Estimated by a model fitted to DFT

4H-SiC, substitutional Pd impurity at the Si site paired with a substitutional vanadium impurity at the Si site by surrogate HSE06 (remark: shallow levels aren't counted) → (-/2-) level relative to the valence band maximum 2.44 eV